Surrogate-model predictions

ML-r2SCAN+rVV10 gives Fd-3m YNi2(100) on Pbam Y4C5(110) an ideal work of separation (W$_{sep}$) of 2.55 J/m².